Surrogate-model predictions

Crystal; Theory; Remark; W_sep [J m-2]
Fm-3m HoS(100) on Cmcm BaCu4S3(010); surrogate r²SCAN+rVV10; this method failed a lab check: work of separation; 0.9
ZrW2(111)/ThTe(110) interface; surrogate r²SCAN+rVV10; -; 3.1